1. HfS2(0001)/Sr3BiN(110): ML-r2SCAN+rVV10 with HSE06 band edges ΔE_v (film relative to the substrate) -1.56 eV
2. GaAg2Se4 (I4_1/a, No. 88): ML-hybrid DFT (HSE06) estimated E_g 0.00 eV
3. non-crystalline La2O3-HfO2-B2O3 (43.3 mol% La2O3 and 6 mol% B2O3, balance HfO2): ML-DFT (r2SCAN) (remark: a learned potential made the glass) dielectric constant κ (static) 22.2
4. RuIrTe3 (Cmc21): ML-DFT (r2SCAN) estimated E_g 0.00 eV
5. V7SbO20 (P4/n): ML-r2SCAN+rVV10 estimated E_g 1.26 eV
6. Zn9Ni3Pd (C2/m, No. 12), (001) face: ML-RPBE H adsorption energy (RPBE) -0.10 eV
7. Au3FS4 (Pmn2_1, No. 31), (010) face: ML-r2SCAN+rVV10 ionisation energy 6.41 eV
8. Nb3Ta3CaO16 (Amm2, No. 38): ML-r2SCANh estimated E_g 3.25 eV
9. Ga2AgSe (Pnma, No. 62): ML-r2SCAN+rVV10 bulk modulus 55 GPa
10. CdTh5Se4 (C2/m), (11-2) surface: ML-r2SCAN+rVV10 γ_surf 0.97 J/m2
11. InAlAs (In content 31.25%)/In0.5625Al0.4375As0.4375P0.5625 heterojunction, pseudomorphic on GaAs(110): ML-HSE06+SOC (remark: this method failed a lab check) ΔE_v (first layer relative to the second layer) 0.14 eV
12. Ti2InN (P63/mmc), (10-10) surface: ML-DFT (r2SCAN) work function φ 3.88 eV
13. FeScAs2O8 (I-4m2, No. 119): ML-DFT (r2SCAN) (remark: without LO-TO splitting) highest optical phonon frequency at Γ 918 1/cm
14. InAs/In0.5Al0.5As0.5Sb0.5 heterojunction, pseudomorphic on InP(001): ML-HSE06+SOC (remark: this method failed a lab check) ΔE_v (first layer relative to the second layer) -0.21 eV
15. LaSn3/β-Ga2O3(001) stack: ML-r2SCAN with HSE06 band edges (remark: this method failed a lab check) electron barrier height 0.16 eV
16. Al0.625Ga0.375As/In0.5Al0.4375Ga0.0625As0.5Sb0.5 on In0.875Al0.125As(001): ML-HSE06+SOC (remark: this method failed a lab check) ΔE_c (second layer relative to the first layer) 0.05 eV